Estimates, from a fitted model

Each compound, then its ML-estimated band gap energy [eV]
Sr2MgAs2 = 1.57
CdO21Pb8Si6 = 3.75